These calculated values have been blurred a little, so none is exact

We ran approximate HSE06 hybrid DFT on the (Hᵢ–V_O) defect complex in monoclinic HfO₂ (remark: at or just beyond a band edge in HSE06) and found that its (2-/3-) thermodynamic transition level above the valence band edge is 5.74 eV. When the (Y_Zr–F_O) defect complex in monoclinic ZrO₂ is calculated with approximate HSE06 hybrid DFT, the acceptor ionization energy (0/-) is 5.39 eV. When the (Ge_Si–Ga_Si) defect complex in 4H-SiC is calculated with approximate HSE06 hybrid DFT (remark: Ga_Si–Ge_Si(+1) may not be converged; at or just beyond a band edge in HSE06), the (+/0) thermodynamic transition level above the valence band edge is 0.03 eV. We ran approximate HSE06 hybrid DFT on the (Gaᵢ–Fe_Ga) defect complex in wurtzite GaN (P6₃mc) (remark: Fe_Ga–Ga_i(+2) has rearranged away from the named sites; Fe_Ga–Ga_i(+1) has rearranged away from the named sites) and found that its (2+/+) thermodynamic transition level above the valence band edge is 1.9 eV. We ran approximate HSE06 hybrid DFT on the (Mg_Al–F_O) defect complex in α-Al₂O₃ and found that its (+/0) thermodynamic transition level above the valence band edge is -0.08 eV. We ran approximate HSE06 hybrid DFT on the (Si_Ga–N_O) defect complex in beta-Ga₂O₃ (C2/m) and found that its (+/0) thermodynamic transition level above the valence band edge is 1.47 eV. When a Ta_Hf center in monoclinic ordered Hf₀.₅Zr₀.₅O₂ (Pc) (compositionally ordered alloy) is calculated with approximate HSE06 hybrid DFT, the (+/0) thermodynamic transition level above the valence band edge is 4.81 eV. We ran approximate HSE06 hybrid DFT on the (Cᵢ–In_Si) defect complex in Si-I and found that its acceptor ionization energy (0/-) is 1.15 eV.